Learned estimates of DFT results for known or invented materials (not calculations).

## Ac5P3(011) surface (Pnma)
ML-DFT (r2SCAN) results
E_vac − E_F: 2.63 eV